Surrogate-model predictions for real and hypothetical materials.

We ran ML-HSE06 on LiAgVO4 in Imma and found that its refractive index (RI) is 2.25.
We ran ML-HSE06 on ordered MgTe0.5S0.5 in P3m1 and found that its refractive index (RI) is 2.10.
When Ba3CaHf4O12 in Pm is calculated with ML-PBE0, of the electrons alone, at long wavelengths, the refractive index (RI) is 2.01.
When CaSiPbO6 in P-31c is calculated with ML-HSE06, the refractive index (RI) is 1.96.
We ran ML-HSE06 on Rb3MgCd2F9 in P-3m1 and found that its refractive index (RI) is 1.475.
When CsSmS2 in R-3m is calculated with ML-HSE06, the refractive index (RI) is 2.12.
We ran ML-r2SCAN on Na6Be8O11 in P-1 and found that its refractive index (RI) is 1.587.
When ScSbSe3O in P-1 is calculated with ML-r2SCAN and r2SCAN+rVV10, the refractive index (RI) is 3.06.
When CaZnSn2P4 in I-4 is calculated with ML-HSE06, the refractive index (RI) is 2.96.
When KHg(CO3)F in P-6c2 is calculated with ML-r2SCAN+U and HSE06, the refractive index (RI) is 1.625.
When FePb2F6 in P-1 is calculated with ML-HSE06, the refractive index (RI) is 1.77.
We ran ML-r2SCAN+U and HSE06 on Li2MgTiO4 in Pm and found that its refractive index (RI) is 1.90.
When BiTeF in P6_3mc is calculated with ML-r2SCAN and r2SCAN+rVV10, the refractive index (RI) is 3.04.
When H2PtW2S2O14 in P1 is calculated with ML-r2SCAN+rVV10 and HSE06, the refractive index (RI) is 1.89.
When BaInGaF6 in P312 is calculated with ML-HSE06, the refractive index (RI) is 1.555.
When NdGaO3 in R-3c is calculated with ML-HSE06, the refractive index (RI) is 2.07.